Learned estimates of DFT results

ErGa₂–diamond(100) interface by ML-r2SCAN => energy per unit interface area 3.93 J/m2
Nb₃Ga–zinc oxide (0001) interface by ML-r2SCAN => energy per unit interface area -1.49 J/m2